Output of a DFT surrogate for real and hypothetical materials (not calculations)

| crystal | symmetry | theory | longitudinal sound speed [km/s] |
|---|---|---|---|
| Bi4Al3O10 | I4/mmm | ML-r2SCAN meta-GGA | 5.45 |
| Sc2Cu4Mo6W3O28 | P63mc | ML-r2SCAN+U | 6.35 |